Approximate values: calculated results with some random noise added.

With approximate DFT (r2SCAN), the metastable (0/-1) defect level above the top of the valence band for Na substituting for Ca neighboring Y substituting for Ca in fluorite CaF2 is 8.0 eV.
In this work, the VBO (Si0.4375Ge0.5625 − Si0.59375Ge0.40625) for Si0.4375Ge0.5625/Si0.59375Ge0.40625 on Si(001) at the approximate HSE06 + SOC level is about 0.27 eV.
The approximate DFT (r2SCAN) number for the energy barrier for three-dimensional migration of S migration by the interstitial mechanism in LaAlO3 (R-3c, rhombohedral, charge -2) is about 2.6 eV.
We report the approximate DFT (r2SCAN) activation barrier for 3D migration (upper bound) for N hopping between interstitial positions in rutile SnO2 (q = +3) as about 0.70 eV.
Next is the Al0.25Ga0.75N/GaN(0001) heterostructure with an interfacial N atom replaced by P (sheet concentration of 2.85×10¹⁴ atoms/cm²), where approximate DFT (r2SCAN) puts the partitioning energy (bulk Al0.25Ga0.75N minus bulk GaN) at about 0.2 eV.
Density functional theory with approximate hybrid DFT (HSE06) puts the site energy when replacing a host atom in the second germanium atomic layer, with the main interface site taken as zero for Tl replacing Ge or Si at the interface between Ge and the Si(110) substrate (sheet concentration of 1.59×10¹⁴ atoms/cm²) at 0.01 eV.
The value we adopt for the approximate DFT (r2SCAN) energy required to form a vacancy of the Al–vacancy pair moving on the Cu sublattice in fcc Cu is 1.6 eV.
Approximate hybrid DFT (HSE06) association energy (positive if bound) for neutral defects for Si substituting for Al neighboring Zn substituting for Al in α-Al2O3: about 7.03 eV.
Modelling Ca hopping between interstitial positions in rutile SnO2 (q = +2) with approximate DFT (r2SCAN), one finds that the activation barrier for 3D migration (upper bound) is 1.59 eV.
With approximate hybrid DFT (HSE06), the partitioning energy (bulk In0.5Al0.5P minus bulk In0.5Ga0.5P) for an interstitial chlorine atom at the interface of In0.5Al0.5P grown on (001)-oriented In0.5Ga0.5P (sheet concentration of 1.55×10¹⁴ atoms/cm²) is about -0.14 eV.
In the approximate HSE06 + SOC description of the InGaAs (In content 68.75%)/In0.875Al0.125As0.6875P0.3125 heterojunction, pseudomorphic on InP(001), the CBO (In0.875Al0.125As0.6875P0.3125 − In0.6875Ga0.3125As) is 0.09 eV.
With approximate PBE0, the (+2/+1) defect level above the top of the valence band for C substituting for B neighboring Si substituting for B in h-BN (P63/mmc, hexagonal) is 3.3 eV.
For Y on Hf's site in monoclinic HfO2 (P21/c), the (0/-1) defect level below the bottom of the conduction band at the approximate hybrid DFT (HSE06) level of theory is 5.1 eV.
Approximate hybrid DFT (HSE06) puts the association energy (positive if bound) for Fermi level in the middle of the gap for Ag on Cd's site next to In on Cd's site in zinc-blende CdTe (F-43m) at about 0.08 eV.
